Machine-learning estimates, not calculations

compound & symmetry & system & method & result \\
\hline
polar orthorhombic HfO2 & No. 29 & rhenium–nitrogen complex (ReHf–NO) & estimated HSE06 hybrid DFT & binding energy for Fermi level at the host's own trapped hole's level (positive means attraction) -2.39 eV \\
β-SiC & - & platinum–cobalt complex (PtSi–CoSi) & ML-estimated HSE06 hybrid DFT & binding energy for (Co_{Si}-Pt_{Si}) (q = +1) from Co_{Si} (q = +1) + Pt_{Si} (q = 0) (positive means attraction) 0.36 eV \\